Surrogate-model predictions

4H-SiC, C_i interstitial beside Cu on the C site by surrogate HSE06 => binding energy for all-neutral constituents 3.47 eV
β-Si3N4, Si replacing a N atom paired with Y at a Si site by estimated HSE06 (remark: shallow levels aren't counted) => thermodynamic charge transition level (+3/+2) from the valence band 1.24 eV
BeO (P63mc), Ru migration by the interstitial mechanism, wurtzite, charge +2 by ML-predicted r2SCAN => hopping barrier for long-range diffusion 2.29 eV
HfZrO4 (Pc), Sr on Zr's site next to interstitial Na, an ordered alloy by estimated HSE06 => binding energy (positive if they attract) (Fermi level at the host's own trapped hole's level) -0.08 eV
wurtzite AlN (P63mc), scandium replacing an aluminum atom paired with a C_i interstitial by estimated HSE06 => binding energy (positive if they attract) (Sc_Al(0) + C_i(-2) → Sc_Al–C_i(-2)) 0.88 eV
alpha-quartz SiO2, Ba at a Si site next to a K interstitial by surrogate HSE06 => reaction energy gain for Ba_Si(0) + K_i(+1) → Ba_Si–K_i(+1) 1.49 eV
fluorite CaF2, Ni_Ca-H_i complex by ML-estimated HSE06 => association energy for Ni_Ca(0) + H_i(-1) → Ni_Ca–H_i(-1) 1.78 eV
c-In2O3, K on the In site paired with a Cl atom at an interstitial site by ML-predicted HSE06 => charge-conserving binding energy for K_In(-1) + Cl_i(+1) → K_In–Cl_i(0) 1 eV
hexagonal La2O3 (P-3m1), extra, interstitial C atom next to a Cu interstitial by surrogate HSE06 => energy released by the reaction C_i(+2) + Cu_i(+1) → C_i–Cu_i(+3) 0.28 eV
zinc-blende GaAs, As_Ga-V_As pair by surrogate HSE06 (remark: shallow levels aren't counted) => transition level above valence band (+2/+1) 0.16 eV
wurtzite ZnO (P63mc), Si on Zn's site next to interstitial Li by ML-HSE06 => binding energy (positive if they attract) (Si_Zn(+2) + Li_i(+1) → Si_Zn–Li_i(+3)) -1.03 eV
wurtzite GaN, lanthanum atom occupying a gallium site next to an extra, interstitial cobalt atom by surrogate HSE06 (remark: shallow levels aren't counted) => +2/+1 charge-state transition energy above the VBM 1.41 eV